README: all listed values are machine-learned estimates of what the stated method would give and should not be cited as calculations or measurements. Some random noise has been added.

The predicted segregation energy (dopant energy at the best interface site minus that inside the semiconductor) for the Ti_i defect sitting between the palladium monosilicide film and the silicon(110) surface (remark: an idealized interface), using surrogate DFT-r2SCAN, is about -1.5 eV.
For reference, the surrogate DFT-r2SCAN segregation energy (negative when the best interface site is more stable than a site inside the semiconductor) for an interstitial Mo atom at the interface of silicon(110) with an overlayer of vanadium (remark: an idealized interface) is -2.6 eV.
The surrogate DFT-r2SCAN value of the segregation energy (negative when the best interface site is more stable than a site inside the semiconductor) for the Al_Si substitutional defect at the lithium (bcc)/SiGe(110) interface (remark: an idealized interface) is -0.35 eV.
The surrogate DFT-r2SCAN value of the interfacial segregation energy for one Ga atom in place of a host Si atom at the buried interface of iridium oxide-covered silicon(110) (remark: an idealized interface) is about -0.8 eV.
This section concerns one Ge atom in place of a host Si atom at the silicon(111) face beneath a layer of Ni<sub>5</sub>Ga<sub>3</sub> (remark: an idealized interface), whose segregation energy in surrogate DFT-r2SCAN is 0.29 eV.
